Ca5MnS6 in C2/m, at 300 K by ML-r²SCAN+rVV10 → lattice contribution to thermal conductivity in the isotopically pure limit 4.3 W/(m K)
ordered Mg3Si1.5Ge1.5Te3As7 in Pm by ML-r2SCAN meta-GGA → isotropic average of the lattice thermal conductivity tensor at room temperature without isotopic disorder (phonon Boltzmann equation, r2SCAN meta-GGA) 4.2 W/(m K)